formula, space group, case, functional, remark, transition level ε(0/−) measured from the VBM [eV]
CsSiAsTe, P-1, Mg on Si's site, ML-HSE06, further charges may be stable, 0.68
Ag2Al2SeS3, C2, Se on Al's site, ML-r²SCAN with HSE06 band edges, further charges may be stable, 1.42
YBiO3, Pnma, C on O's site, ML-r²SCAN with HSE06 band edges, further charges may be stable, 1.89
double perovskite Sr2CaMoO6, -, Li_Ca defect, ML-r²SCAN with HSE06 band edges, further charges may be stable, 1.16
Ag2MgGeS4, I-42m, Al_Ge defect, ML-r²SCAN+rVV10 with HSE06 band edges, further charges may be stable, 0.27
Sc3Ga5O12, Ia-3d, Mn_Sc defect, ML-HSE06, further charges may be stable, 1.93
RaTe3, P4bm, N_Te defect, ML-r²SCAN+rVV10 with HSE06 band edges, further charges may be stable, 0.55
TlAg6Cu6Al11S24, P1, V_S defect, ML-r²SCAN+rVV10 with HSE06 band edges, further charges may be stable, 1.52
barium tetragermanate-type BaSi4O9, P321, Al_Si defect, ML-r²SCAN with HSE06 band edges, further charges may be stable, 1.62
InAlSe3, Cm, As on Se's site, ML-r²SCAN+rVV10 with HSE06 band edges, further charges may be stable, 0.54
KCa2NbTe3Se, P21, interstitial Nb, ML-DD-RSH-CAM, further charges may be stable, 1.32
hexagonal Dy2O3, -, N_O defect, ML-r²SCAN with HSE06 band edges, further charges may be stable; 4f levels left out, 2.04
CaGeN2, P21/c, Li on Ca's site, ML-r²SCAN with HSE06 band edges, further charges may be stable, 0.51
AgZnPS4, Pna21, Cl_S defect, ML-HSE06, further charges may be stable, 1.81
GeC, P63mc, Fe on Ge's site, ML-r²SCAN with HSE06 band edges, further charges may be stable, 1.21
CuMgO2, C2/m, Li_Cu defect, ML-r²SCAN with HSE06 band edges, further charges may be stable, 0.96
Ca3Ge2P4, P21/c, S_P defect, ML-HSE06, further charges may be stable, 1.36
BaSnO3, Pm-3m, Rb_Sn defect, ML-HSE06, further charges may be stable, 0.69
RaHfO3, R-3c, Hf_i defect, ML-DD-RSH-CAM, further charges may be stable, 5.54
Zn2MgTeO6, C2/m, Mg_Te defect, ML-HSE06, further charges may be stable, 1.13
PbAlSiO4F, C2/c, O on F's site, ML-HSE06, further charges may be stable, 1.11
Hf2ZrSe6, P-3m1, Hf_Zr defect, ML-HSE06, further charges may be stable, 1.38
LaV3O9, P21/m, Mo_V defect, ML-HSE06, further charges may be stable, 4.00
RaGeO3, P212121, Ga_Ge defect, ML-r²SCAN with HSE06 band edges, further charges may be stable, 1.69
Ca4Sb2O, I4/mmm, Y_Ca defect, ML-HSE06, further charges may be stable, 1.86
Zn3BeTe4, I-42m, Li on Be's site, ML-r²SCAN+rVV10 with HSE06 band edges, further charges may be stable, 0.06
IrPS, P213, Al on S's site, ML-r²SCAN with HSE06 band edges, further charges may be stable, 0.54
Lu2WO6, P2/c, H_i defect, ML-HSE06, further charges may be stable, 4.46
Hf2RhIrAs2, Pm, Te_As defect, ML-r²SCAN with HSE06 band edges, further charges may be stable, 0.83
Y2LuRh3O9, P1, O vacancy, ML-r²SCAN with HSE06 band edges, further charges may be stable, 1.68
Al5As3S3, Pmm2, Mg_Al defect, ML-r²SCAN with HSE06 band edges, further charges may be stable, 0.70
Sr4RhTaO8, Cmmm, F_O defect, ML-DD-RSH-CAM, further charges may be stable, 3.56